Approximate values: calculated results with some random noise added.

With approximate r²SCAN, the interface segregation energy with respect to a bulk-like site in GaAs for interstitial F at the In0.5Ga0.5P/GaAs(001) interface (0.78×10¹⁴ cm⁻²) is about -0.27 eV.
This section concerns single-layer PtS2 in contact with Ir(110), whose rigid work of separation in approximate r²SCAN+rVV10 is 2.4 J m⁻².
With the approximate r²SCAN (VASP, relaxed) functional, the ΔE_seg (bulk reference) for Se for Si in the film (site 2, with 5 Ti and 2 Si as neighbours) at a contact of amorphous Ti0.50(Si,Ge)0.50 on Si0.5Ge0.5, sample 4 works out to about -2.14 eV.
Approximate r²SCAN predicts the E(-/3-) - E_VBM for a complex of an O self-interstitial and H in an interstitial position in monoclinic HfO2 (No. 14) to be 4.14 eV.
For C_i migration in Ag (No. 225, fcc), the ΔE_m for 3D migration expected from approximate r²SCAN is 0.48 eV.
The approximate r²SCAN+rVV10 with HSE06 band edges valence band discontinuity ΔE_v (positive if higher in MoSSe) for WSe2 on MoSSe (remark: this method failed a lab check: barrier for holes) is -0.5 eV.
In the approximate HSE06 description of a complex of H in an interstitial position and an Al substitutional on Si in zircon-type HfSiO4, the association energy (positive = bound) for Al_Si⁻ + H_i⁻ -> (Al_Si-H_i)²⁻ is -0.7 eV.
For the E_m along [1 0 0] for La migration by the vacancy mechanism in TiO2 (I41/amd, anatase, on Ti's site, paired with a vacancy of Ti, charge -5), the approximate HSE06 value is about 2.49 eV.
For a system consisting of substitutional Zn on the Al or Ga site at the AlN/GaN(0001) heterointerface (2.85×10¹⁴ cm⁻²), the approximate r²SCAN dopant energy in bulk AlN relative to bulk GaN is 0.2 eV.
